{"compound": "PrB2O4Cl", "space_group": "P2_1", "system": "neutral V_{B} defect, B-rich growth conditions", "method": "ML-r2SCAN meta-GGA", "E_f [eV]": 9.5}
{"compound": "Sr6Zr2Cu4Mo3O23", "space_group": "P-1", "system": "neutral V_{O} defect, O-rich growth conditions", "method": "ML-r2SCAN meta-GGA", "E_f [eV]": 2.3}
{"compound": "AlAsSe", "space_group": "P3m1", "system": "neutral V_{Se} defect, Se-rich growth conditions", "method": "ML-r2SCAN meta-GGA", "E_f [eV]": 3.3}
{"compound": "Cr3C", "space_group": "Pnma", "system": "neutral C vacancy, C-rich", "method": "ML-r2SCAN meta-GGA", "E_f [eV]": 1.8}
{"compound": "Gd4Bi2O9", "space_group": "I4/m", "system": "neutral V_{Bi} defect, Bi-rich growth conditions", "method": "ML-r2SCAN meta-GGA", "E_f [eV]": 5.1}
{"compound": "Sr3CoTeO6", "space_group": "C2/c", "system": "neutral O vacancy, O-rich", "method": "ML-r²SCAN+U", "E_f [eV]": 3.7}
{"compound": "Al9Co16Cu6B", "space_group": "P2/c", "system": "neutral B vacancy, B-rich", "method": "ML-r2SCAN meta-GGA", "E_f [eV]": 1.6}
{"compound": "LaCu2S2", "space_group": "I4/mmm", "system": "neutral V_{Cu} defect, Cu-rich growth conditions", "method": "ML-r2SCAN meta-GGA", "E_f [eV]": -0.5}
{"compound": "ErPSe", "space_group": "Pnma", "system": "neutral V_{Se} defect, Se-rich growth conditions", "method": "ML-r2SCAN meta-GGA", "E_f [eV]": 3.3}
{"compound": "Sc2Ga", "space_group": "P4_2/mnm", "system": "neutral V_{Ga} defect, Ga-rich growth conditions", "method": "ML-r2SCAN meta-GGA", "E_f [eV]": 2.8}
{"compound": "W2IrN", "space_group": "P-6m2", "system": "neutral N vacancy, N-rich", "method": "ML-r2SCAN meta-GGA", "E_f [eV]": 2.5}
{"compound": "Sr32O31", "space_group": "P2/m", "system": "neutral O vacancy, O-rich", "method": "ML-r2SCAN meta-GGA", "E_f [eV]": 6.5}
{"compound": "MgAl", "space_group": "I4_1/a", "system": "neutral V_{Mg} defect, Mg-rich growth conditions", "method": "ML-r2SCAN meta-GGA", "E_f [eV]": 0.9}
{"compound": "Re3Ni", "space_group": "Pmmn", "system": "neutral V_{Ni} defect, Ni-rich growth conditions", "method": "ML-r2SCAN meta-GGA", "E_f [eV]": 2.7}
{"compound": "Tl3PbBi", "space_group": "C2/m", "system": "neutral Pb vacancy, Pb-rich", "method": "ML-r2SCAN meta-GGA", "E_f [eV]": 0.6}
{"compound": "BaMg2N2", "space_group": "P-3m1", "system": "neutral V_{Mg} defect, Mg-rich growth conditions", "method": "ML-r2SCAN meta-GGA", "E_f [eV]": 3.7}
{"compound": "Hf5Sn3N", "space_group": "P6_3/mcm", "system": "neutral V_{N} defect, N-rich growth conditions", "method": "ML-r2SCAN meta-GGA", "E_f [eV]": 3.0}
{"compound": "MgY3HfN5", "space_group": "Cm", "system": "neutral V_{N} defect, N-rich growth conditions", "method": "ML-r2SCAN meta-GGA", "E_f [eV]": 3.1}
{"compound": "Ba4Si3AgPd3", "space_group": "P-3m1", "system": "neutral Si vacancy, Si-rich", "method": "ML-r2SCAN meta-GGA", "E_f [eV]": 1.8}
{"compound": "MgFe2BPd8Pt", "space_group": "P1", "system": "neutral V_{Fe} defect, Fe-rich growth conditions", "method": "ML-r2SCAN meta-GGA", "E_f [eV]": 1.3}
{"compound": "Sr2HfTaO6", "space_group": "Fm-3m", "system": "neutral V_{O} defect, O-rich growth conditions", "method": "ML-r2SCAN meta-GGA", "E_f [eV]": 6.8}
{"compound": "NiRh5Zn2", "space_group": "Pmmm", "system": "neutral Zn vacancy, Zn-rich", "method": "ML-r2SCAN meta-GGA", "E_f [eV]": 2.3}
{"compound": "CoNiB", "space_group": "Pnma", "system": "neutral V_{B} defect, B-rich growth conditions", "method": "ML-r2SCAN meta-GGA", "E_f [eV]": 1.4}
{"compound": "TaCoAs", "space_group": "Pnma", "system": "neutral V_{Ta} defect, Ta-rich growth conditions", "method": "ML-r2SCAN meta-GGA", "E_f [eV]": 0.3}
{"compound": "NaGdO2", "space_group": "Pcca", "system": "neutral V_{O} defect, O-rich growth conditions", "method": "ML-r²SCAN+rVV10", "E_f [eV]": 6.8}
{"compound": "CuRu21O7", "space_group": "P6_3/mmc", "system": "neutral V_{Ru} defect, Ru-rich growth conditions", "method": "ML-r2SCAN meta-GGA", "E_f [eV]": 1.2}
{"compound": "Cu12Y4S13", "space_group": "I-43m", "system": "neutral V_{Cu} defect, Cu-rich growth conditions", "method": "ML-r2SCAN meta-GGA", "E_f [eV]": 0.1}
{"compound": "NaBa3Zr4O12", "space_group": "Im-3m", "system": "neutral V_{O} defect, O-rich growth conditions", "method": "ML-r2SCAN meta-GGA", "E_f [eV]": 0.1}
{"compound": "Ti4BeCd8O17", "space_group": "I4/mmm", "system": "neutral V_{O} defect, O-rich growth conditions", "method": "ML-r2SCAN meta-GGA", "E_f [eV]": 3.3}
{"compound": "GdLuCu2O2S2", "space_group": "P4mm", "system": "neutral O vacancy, O-rich", "method": "ML-r2SCAN meta-GGA", "E_f [eV]": 6.5}
{"compound": "HfThV2N6", "space_group": "C2/c", "system": "neutral Vac_{N} defect, N-rich growth conditions", "method": "ML-r2SCAN meta-GGA", "E_f [eV]": 2.4}
{"compound": "HfMoN2", "space_group": "P6_3/mmc", "system": "neutral V_{N} defect, N-rich growth conditions", "method": "ML-r2SCAN meta-GGA", "E_f [eV]": 0.9}